According to ML-r2SCAN+rVV10, C15H12F2O2 in #2 has a bulk modulus B_0 of 12.5 GPa.

According to ML-r2SCAN, Sc33Ga4Cu27Sn8 in #65 has a plasma frequency ω_p of 2.15 eV.